Calculated results with some random noise added

{"compound": "baddeleyite-type HfO2", "system": "complex formed by a Ta dopant on a Hf site and a Si dopant on a Hf site", "method": "approximate HSE", "binding energy of the complex for EF = Ev + Eg/2 (positive = bound) [eV]": 0.36}
{"compound": "AlN", "system": "complex formed by interstitial N and a Si dopant on an Al site", "method": "approximate HSE", "binding energy of the complex for EF = Ev + Eg/2 (positive = bound) [eV]": 1.61}
{"compound": "monoclinic HfO4Zr", "space_group": "Pc", "system": "complex formed by a H interstitial and a vacancy on the Hf sublattice, long-range-ordered alloy", "method": "approximate HSE", "(1-/3-) charge transition level below the CBM [eV]": 4.12}
{"compound": "low quartz (O2Si)", "system": "complex formed by interstitial O and a Zr dopant on a Si site", "method": "approximate HSE", "binding energy of the complex for (Zr_Si-O_i)^{×} formed from Zr_Si^{×} + O_i^{×} (positive = bound) [eV]": 0.87}
{"compound": "α-Al2O3", "space_group": "R-3c", "system": "complex formed by a Ca dopant on an Al site and a Ca dopant on an Al site", "method": "approximate HSE", "binding energy of the complex for n-type limit, EF = Ec (positive = bound) [eV]": -0.42}
{"compound": "4H-CSi", "system": "complex formed by a vacancy on the C sublattice and a Ge dopant on a Si site", "method": "approximate HSE", "(1+/0) charge transition level above the VBM [eV]": 1.78}
{"compound": "monoclinic O2Zr", "space_group": "P21/c", "system": "complex formed by a Nb dopant on a Zr site and a Cl dopant on an O site", "method": "approximate HSE", "binding energy of the complex for (Cl_O-Nb_Zr)′′ formed from Cl_O′ + Nb_Zr′ (positive = bound) [eV]": 0.86}
{"compound": "monoclinic Ga2O3", "system": "complex formed by a Li dopant on a Ga site and a Li dopant on a Ga site", "method": "approximate HSE", "binding energy of the complex for (Li_Ga-Li_Ga)′′′ formed from Li_Ga′′ + Li_Ga′ (positive = bound) [eV]": -0.21}